Estimates, from a fitted model

For each compound: ML-estimated index of refraction; ML-estimated bandgap [eV]
Sr2LuTaO6 = 2.02 4.67
CuF = 1.88 2.63
Ni0.99Co0.01SO4 = 1.72 4.31
Nb0.5Ta0.5BO4 = 2.23 4.48
Gd4Dy2SeO8 = 2.13 3.86
Ba3SiGeTe6 = 2.82 1.30
K6S2ClO8F = 1.47 6.79
KGeI5 = 2.33 1.84
Pb0.7Cd0.3F2 = 1.72 5.34
Ba0.5Sr0.5Ti0.44Zr0.56O3 = 2.23 3.43
Ta2CdO6 = 2.21 3.92
Rb3Y2I3O15 = 1.71 3.22
BrClMn2O3S2 = 1.91 3.18
TiTaNbO7 = 2.31 2.95
YbCdBr3 = 1.98 2.52
Na2.7K0.3Cu2SbO6 = 1.94 2.04
NaH6IO7 = 1.56 4.11
Ba3Cr2(SiO4)3 = 1.83 3.26
Sr0.99CaFe0.01SiO4 = 1.71 5.48
PSeO5 (Pnma) = 1.71 4.62
ErSeS3Br = 2.35 2.07
NiH4NF3 = 1.49 4.79
BaHfSe3 (Pm-3m) = 3.20 1.43
K2CuC4O4N6H6 = 1.62 2.95